{"formula": "GaN(0001) with a Zr₂Ga overlayer", "xc": "ML-r²SCAN with HSE06 band edges", "remark": "this method failed a lab check", "ΦBn [eV]": 0.6}
{"formula": "TaNi2Ga on CdTe(001)", "xc": "ML-r²SCAN with HSE06 band edges", "remark": "this method failed a lab check", "ΦBn [eV]": 0.4}
{"formula": "InAs(110) with a ZrAl₃ overlayer", "xc": "ML-r²SCAN with HSE06 band edges", "remark": "this method failed a lab check", "ΦBn [eV]": -0.5}
{"formula": "Pd3B on AlAs(110)", "xc": "ML-r²SCAN with HSE06 band edges", "remark": "this method failed a lab check", "ΦBn [eV]": 0.9}
{"formula": "3C-SiC(001) with a RhPb overlayer", "xc": "ML-r²SCAN with HSE06 band edges", "remark": "this method failed a lab check", "ΦBn [eV]": 0.8}
{"formula": "Si(001) with a RuB₂ overlayer, with S segregated at the interface", "xc": "ML-r²SCAN with HSE06 band edges", "remark": "this method failed a lab check", "ΦBn [eV]": 0.4}
{"formula": "F-terminated diamond(111) with an Yb₃Si₅ overlayer", "xc": "ML-r²SCAN with HSE06 band edges", "remark": "this method failed a lab check", "ΦBn [eV]": 0.6}
{"formula": "ZrAl3 on AlGaAs2(001)", "xc": "ML-r²SCAN with HSE06 band edges", "remark": "this method failed a lab check", "ΦBn [eV]": 0.7}
{"formula": "β-Ga₂O₃(001) with a Zr₂Cu overlayer", "xc": "ML-r²SCAN with HSE06 band edges", "remark": "this method failed a lab check", "ΦBn [eV]": 0.0}
{"formula": "Ga₂AsP(110) with a NbIr₃ overlayer", "xc": "ML-r²SCAN with HSE06 band edges", "remark": "this method failed a lab check", "ΦBn [eV]": 0.9}
{"formula": "6H-SiC(000-1) with a ZrH overlayer", "xc": "ML-r²SCAN with HSE06 band edges", "remark": "this method failed a lab check", "ΦBn [eV]": 1.3}
{"formula": "N-terminated diamond(001) with a W₂B overlayer", "xc": "ML-r²SCAN with HSE06 band edges", "remark": "this method failed a lab check", "ΦBn [eV]": 3.2}